| Formula | Symmetry | Functional | ρλ along the worst axis [×10⁻¹⁶ Ω m²] |
|---|---|---|---|
| Cu4GeTe2 | C2, monoclinic | ML-r2SCAN+rVV10 | 57 |
| Ni8As | I4/m, tetragonal | ML-r²SCAN | 9.4 |
| Fe7CoSb4P9Se3 | P2_1/c, monoclinic | ML-r²SCAN | 195 |
| Y2ScRhIn3Ga2 | Amm2, orthorhombic | ML-r²SCAN | 34.7 |
| Co3Ag4Ge2 | P-62m, hexagonal | ML-r²SCAN | 24.5 |
| Ti2Te3 | C2/c, monoclinic | ML-r2SCAN+rVV10 | 90 |
| AcCe5Co3N7 | C2/m, monoclinic | ML-r²SCAN | 114 |
| Ta6Tc8N5 | P-3m1, trigonal | ML-r²SCAN | 39.1 |